Estimated by a model fitted to DFT

4H-SiC (P63mc), nearest-neighbour pair of Si on the C sublattice and the V_Si defect
functional: surrogate HSE06
charge-conserving binding energy for Si_C(0) + v_Si(-2) → Si_C–v_Si(-2): 2.52 eV

wurtzite GaN (P63mc), nearest-neighbor pair of substitutional Mn on the Ga sublattice and substitutional Hf on the Ga sublattice
functional: ML-HSE06
remark: shallow levels aren't counted
location of ε(+1/0) above the valence band edge: 1.2 eV

monoclinic HfO2, C at an interstitial site adjacent to an interstitial Cu atom
functional: ML-predicted HSE06
binding energy (positive if they attract) (between neutral defects): 2.48 eV